Estimates for ideal, clean interfaces

compound & theory & remark & work of separation [J/m²] \\
\hline
P4/mmm FeNi(001) on P63/mmc Ti2GaC(0001) & surrogate r2SCAN+rVV10 & - & 4.16 \\
P6_3/mmc LiO(11-20)/Pn-3m SiC2N4(110) & surrogate r2SCAN+rVV10 & - & 0.65 \\
Pm-3m LiTl(100) on P63/mcm Ti5Si3(10-10) & surrogate r2SCAN+rVV10 & - & 2.25 \\
interface between Pb(001) and rutile-structured ZnF2(100) & surrogate r2SCAN+rVV10 & this method has passed no lab check, and failed one on pairs that react & 0.39 \\
Fm-3m NbN(100)/I4/mcm Fe2B(001) & surrogate r2SCAN+rVV10 & - & 2.92 \\
Pm-3m VIr3(111)/P-3m1 Ta2C(01-11) & surrogate r2SCAN+rVV10 & - & 4.7 \\
C2 Ni5Ge3(110)/Pnma Ca2SiO4(100) & surrogate r2SCAN+rVV10 & this method failed a lab check: work of separation & 1.21 \\
P4/nmm BiOCl(001)/I-42m Cu2CdSnS4(001) & surrogate r2SCAN+rVV10 & - & 0.38 \\
P6/mmm YCu5(0001)/I4/mmm MoSi2(101) & surrogate r2SCAN+rVV10 & - & 3.56 \\
P4/mmm FePd(001) on P63/mmc Ti3SiC2(10-12) & surrogate r2SCAN+rVV10 & - & 4.33 \\
P4_2/mnm ZnF2(100)/Fm-3m Mg2Si(110) & surrogate r2SCAN+rVV10 & - & 1.71 \\
interface between Au(001) and β-NaFeO2-structured LiGaO2(010) & surrogate r2SCAN+rVV10 & this method failed a lab check: a work of adhesion's change between two substrates & 0.96 \\